These calculated values have been blurred a little, so none is exact.

For a system consisting of a C–H defect pair (C_Si–H_i) in alpha-quartz SiO2 (No. 154), the approximate DFT-HSE06 binding energy (neutral defects, > 0 is attractive) is 1.8 eV.
The approximate DFT-HSE06 functional places the binding energy (neutral defects, > 0 is attractive) for P on N's site next to interstitial Ga in wurtzite GaN (P63mc) at 0.2 eV.
For an O–O defect pair (O_i–O_i) in Si, we find the approximate DFT-HSE06 binding energy (neutral defects, > 0 is attractive) to be 0.47 eV.
The approximate DFT-HSE06 value of the binding energy (neutral defects, > 0 is attractive) for an Al–Y defect pair (Al_Si–Y_Hf) in hafnon (HfSiO4) is 0.90 eV.
The short answer is that the approximate DFT-HSE06 binding energy (neutral defects, > 0 is attractive) for F on O's site next to Si on Ge's site in rutile GeO2 (P42/mnm) is about -0.08 eV.
Note on an Al–H defect pair (Al_Mg–H_i) in MgO: binding energy (neutral defects, > 0 is attractive) with approximate DFT-HSE06 is 3.19 eV.
